Estimates, from a fitted model

# ML-estimated bandgap [electron volts]; ML-estimated bulk modulus B [GPa]; ML-estimated Debye temperature [K]
AgHg2LaS3.6Se0.4 | 1.60 51 190
Li0.5Zn0.85Ge1.15Ga0.5N3 | 3.18 150 578
Bi0.48Ga1.52Te2S | 1.00 34 188
Cu2GeS2.68Se0.32 | 1.54 78 313
PdSO | 1.34 46 253
Al0.8Ga0.2N | 5.32 200 846
LaZn3V4Se12 (space group Im-3, no. 204) | 0.48 69 252
GdNaRb2I6 | 3.28 13 116
Os0.05W0.95O2 | 0.93 260 437
NiO0.9Te0.1 | 2.49 170 492
KC3Se2 | 3.04 14 172
HgBaSiS4 | 3.36 36 208
TlAs5 | 0.92 25 168
Sn0.11Ge0.89Se | 1.07 34 212
W2PrLaO9 | 3.93 110 328
Cu0.6Mg1.4VO7As | 2.65 77 477
Ni6Mo2Sn3Sr3Se16 | 0.66 50 214
K0.8Rb0.2Br | 6.93 15 159
PtLi2Br4 (space group P4/ncc, no. 130) | 1.93 17 155
CdK2Cl4 | 5.09 19 197
Pd0.4Pb0.6Cl4 (space group C2/c, no. 15) | 1.72 16 140
GaBiOCl4 | 3.59 19 168
Mn0.4Cd3.6Sb3 | 0.39 46 164
B0.2Al0.8Si2HO6 | 8.07 66 641
CaCrO4·2H2O | 2.98 39 374
GaBaTe3 | 0.99 26 161
Pb0.4Ca0.3Sr0.12Mg0.18SO4 (space group I41/a) | 5.14 63 366
YbRb5GeSe2S4 | 2.02 23 175
AgRb2Br3 | 3.91 17 136
AgPr2CsSe4 | 1.71 41 190
Rb2HfTl6Pb2Cl16 | 3.23 18 130
Ag2ZrSr2S5 | 1.77 59 258